{"compound": "AlGaBaTe4", "space_group": "P4/nbm", "method": "ML-r²SCAN+rVV10", "energy separation between the two highest valence bands [eV]": 0.000}
{"compound": "RbTlPaBr6", "space_group": "P-31c", "method": "ML-r²SCAN+rVV10", "energy separation between the two highest valence bands [eV]": 0.000}
{"compound": "ZnNa4SbN2O10", "space_group": "P-1", "method": "ML-r2SCAN", "energy separation between the two highest valence bands [eV]": 0.067}
{"compound": "C16H17NO3S2", "space_group": "P4/mmm", "method": "ML-r²SCAN+rVV10", "energy separation between the two highest valence bands [eV]": 0.019}
{"compound": "Ga2AlTa3O12", "space_group": "C2/c", "method": "ML-r2SCAN", "energy separation between the two highest valence bands [eV]": 0.003}
{"compound": "BaZn(SO4)2", "space_group": "R-3", "method": "ML-r2SCAN", "energy separation between the two highest valence bands [eV]": 0.005}
{"compound": "Ag2HfI2Cl4", "space_group": "P-1", "method": "ML-r²SCAN+rVV10", "energy separation between the two highest valence bands [eV]": 0.076}
{"compound": "Ca2MgCuPb2O8", "space_group": "Imma", "method": "ML-r2SCAN", "energy separation between the two highest valence bands [eV]": 0.175}
{"compound": "CaTlAsCl6", "space_group": "P312", "method": "ML-r²SCAN+rVV10", "energy separation between the two highest valence bands [eV]": 1.123}
{"compound": "S15H12F2Ba4O", "space_group": "P-1", "method": "ML-r²SCAN+rVV10", "energy separation between the two highest valence bands [eV]": 0.010}
{"compound": "TiNF", "space_group": "P4/nmm", "method": "ML-r2SCAN", "energy separation between the two highest valence bands [eV]": 0.832}
{"compound": "HfCr2O8", "space_group": "Amm2", "method": "ML-r²SCAN+rVV10", "energy separation between the two highest valence bands [eV]": 0.013}
{"compound": "Re2La3O9", "space_group": "P-1", "method": "ML-r2SCAN", "energy separation between the two highest valence bands [eV]": 0.442}
{"compound": "MoIr2Se2S4", "space_group": "P-6", "method": "ML-r²SCAN+rVV10", "energy separation between the two highest valence bands [eV]": 0.085}
{"compound": "SrSbS2F", "space_group": "P-1", "method": "ML-r²SCAN+rVV10", "energy separation between the two highest valence bands [eV]": 0.031}
{"compound": "AgPdNbO4", "space_group": "P-1", "method": "ML-r2SCAN", "energy separation between the two highest valence bands [eV]": 0.210}
{"compound": "Ba2CaCo3F12", "space_group": "R-3m", "method": "ML-r2SCAN", "energy separation between the two highest valence bands [eV]": 0.012}
{"compound": "Sn20F24N2O6", "space_group": "P-1", "method": "ML-r²SCAN+rVV10", "energy separation between the two highest valence bands [eV]": 0.179}
{"compound": "Al2Sc4Mg3Si3N12", "space_group": "P-1", "method": "ML-r2SCAN", "energy separation between the two highest valence bands [eV]": 0.118}
{"compound": "Sr5Sb4", "space_group": "Amm2", "method": "ML-r²SCAN+rVV10", "energy separation between the two highest valence bands [eV]": 0.180}
{"compound": "Y3TaO7", "space_group": "P-3", "method": "ML-r2SCAN", "energy separation between the two highest valence bands [eV]": 0.014}
{"compound": "Zn3CdAs2PbO11", "space_group": "P-1", "method": "ML-r2SCAN", "energy separation between the two highest valence bands [eV]": 0.017}
{"compound": "Ti2MgK2Se6", "space_group": "C2/m", "method": "ML-r²SCAN+rVV10", "energy separation between the two highest valence bands [eV]": 0.006}
{"compound": "Ba3Bi2Se6", "space_group": "C2/m", "method": "ML-r²SCAN+rVV10", "energy separation between the two highest valence bands [eV]": 0.207}